Within ML-DFT-r2SCAN, Be4LiSbO7 in P6_3mc is found to have a maximum phonon gap of 12 cm⁻¹. ZnNi2Si in Cmm2 was studied in ML-DFT-r2SCAN, where its ρ equals 7.7 g/cm³. CaOAl4 in Cmcm was studied in ML-DFT-r2SCAN, where its interband imaginary permittivity ε″ at 3 eV equals 15. Within ML-r2SCAN + spin-orbit coupling, LaCaKCl6 in P-31c is found to have a coefficient α of the linear-in-k spin splitting in the conduction band of 0.000 eV Å.